Neural-network predictions for known or invented materials (not first-principles results):

Crystal & Symmetry & System & Functional & Remark & Result \\
\hline
N-terminated diamond(100) with a Hf$_5$Ge$_3$ overlayer & - & - & ML-r2SCAN with HSE06 band edges & this method failed a lab check & electron barrier 3.44 eV \\
β-Al$_{0.25}$In$_{0.25}$Ga$_{1.5}$O$_3$/β-Al$_{0.5}$In$_{0.5}$GaO$_3$ heterojunction grown on β-Al$_{1.25}$Ga$_{0.75}$O$_3$(001) & - & - & an ML model of a dielectric-dependent hybrid with spin–orbit coupling & this method failed a lab check & electron barrier from the first layer into the second -0.09 eV \\
Ga(010) deposited on BaO(001) & - & - & ML-r2SCAN+rVV10 with HSE06 band edges & - & electron barrier 1.33 eV \\
monoclinic Cs$_3$AcF$_6$ (010) surface & P2$_1$/c & from the bulk band edges & ML-DFT-r2SCAN & - & ionization potential 6.99 eV \\
ErAs on β-Ga2O3(-201) & - & - & ML-DFT-r2SCAN & - & interface energy -2.36 J/m² \\
monolayer SnS2 on MoSi2(110) & - & - & ML-r2SCAN+rVV10 & - & unrelaxed work of separation 2.64 J/m² \\
largely disordered AgZr on top of ZrO$_2$ & - & - & ML-DFT-r2SCAN & a learned potential made the glass & unrelaxed work of separation 3.47 J/m² \\
orthorhombic Sc$_8$MoS$_3$O$_{24}$ & Pmn2$_1$ & - & ML-DFT-r2SCAN & - & mean electron mass 8.6 electron masses \\